# Surrogate-model predictions for materials that may not exist

Ag1 Al1 Se1 Te1 [Cc, #9]; ML-DFT (r2SCAN); electronic permittivity by r2SCAN 6.93
Cs1 Eu1 O2 [R-3m, #166]; ML-PBEsol+U; electronic permittivity 4.52